Surrogate-model predictions for real and hypothetical materials (not simulated directly)

Calculations on tetragonal RhPd4(310) surface [I4/m] with ML-DFT (r2SCAN) yield a surface energy σ of 1.73 J m-2.

Calculations on single-layer ZrS2 on a Cd(0001) electrode with ML-r²SCAN+rVV10 yield an unrelaxed work of separation W_sep of 0.59 J m-2.

Calculations on monolayer HfS2 on Ag(110) with ML-r²SCAN+rVV10 with HSE06 band edges (remark: this method failed a lab check) yield an E_c − E_F at the interface of 0.23 eV.

Calculations on hexagonal Pd2Te(11-21) surface [P-62m] with an ML model of the study of adsorption in HSE06 (starting from r²SCAN's structures) yield a HSE06 adsorption energy of OH of 1.18 eV.

Calculations on the β-(Al0.375Ga0.625)2O3/β-AlGaO3 interface, strained to β-Al0.25In0.25Ga1.5O3 (010) with an ML model of a dielectric-dependent hybrid+SOC (remark: this method failed a lab check) yield a VBO (β-Al0.75Ga1.25O3 − β-AlGaO3) of 0.03 eV.

With ML-DFT (r2SCAN), we obtain for a neutral Ta vacancy in Ta6MoPd [I4/mmm] (Ta-rich) an energy of formation of 3.11 eV.

Calculations on triclinic Ta3MoPd4O16 [P-1] with ML-DFT (r2SCAN) yield a predicted electronic band gap of 0.00 eV.

Calculations on orthorhombic Al3PS3(010) surface [Pmn21] with ML-r²SCAN+rVV10 yield a surface energy σ of 0.61 J m-2.

Calculations on a nickel-for-arsenic substitution in orthorhombic CsAsSe2 [Pbca] (under the most favorable growth conditions for the defect) with ML-r²SCAN+rVV10 with HSE06 band edges (remark: further charges may be stable) yield a defect formation energy at mid-gap of 1.09 eV.

Calculations on the InAsP (P content 87.5%)/Zn0.125Mg0.875S0.75Te0.25 interface, strained to In0.8125Al0.1875P (001) with ML-HSE06+SOC (remark: this method failed a lab check) yield a VBO (InAs0.125P0.875 − Zn0.125Mg0.875S0.75Te0.25) of 0.80 eV.

Calculations on orthorhombic Ta2SeH3 [Pna21] with ML-DFT (r2SCAN) yield an E_f of -0.32 eV atom⁻¹.

Calculations on monoclinic Sr3Zn6Si4TeO20 [C2/m] with ML-DFT (r2SCAN) (remark: without LO-TO splitting) yield a highest optical phonon frequency at Γ of 1040 cm⁻¹.

With ML-DFT (r2SCAN), we obtain for orthorhombic AlGa2Fe4Cu2 [Cmcm] a compression modulus of 145 GPa.

With ML-DFT (r2SCAN), we obtain for amorphous Si0.57Ta0.2Al0.17B0.06O0.593N0.928 (remark: a learned potential made the glass) an ε_s of 10.0.

With ML-DFT (r2SCAN), we obtain for monoclinic Na2Sc2NpSe6 [P2/m] an electron effective mass of 5.5 mₑ.

With ML-DFT (r2SCAN), we obtain for Ag as a dilute alloying solute in face-centered cubic gold a solution enthalpy referenced to the pure solute element of -0.20 eV.

Calculations on a stack of two ScAgP2Se6 monolayers with ML-r²SCAN+rVV10 (remark: this method failed a lab check) yield a work of separation of 0.253 J m-2.

With ML-DFT (r2SCAN), we obtain for the Ca5Ge3/Si(100) interface a specific interfacial energy of 0.21 J m-2.

Calculations on orthorhombic NaMg3SbSe5 [Ama2] with ML-DFT (r2SCAN) yield a compression modulus of 38.1 GPa.

With ML-hybrid DFT (HSE06), we obtain for the (110) surface of orthorhombic dicalcium stannate (Ca2SnO4) [Pbam] (from the bulk band edges) an ionization energy of 5.39 eV.

With ML-hybrid DFT (HSE06), we obtain for a gallium-for-carbon substitution in orthorhombic carborundum (SiC) [Cmc21] (remark: further charges may be stable) a (0/1−) level relative to the valence band maximum of 1.93 eV.

With ML-r²SCAN+rVV10, we obtain for amorphous Pb89Nb11 oxide (remark: a learned potential made the glass) an energy of formation ΔE_f of -1.51 eV atom⁻¹.

With ML-DFT (r2SCAN), we obtain for triclinic Al2ZnGa2Ag4S9 [P1] an electron effective mass of 0.233 mₑ.

With ML-DFT (r2SCAN), we obtain for orthorhombic Y2CoB10 [Pbam] a shear modulus μ of 141 GPa.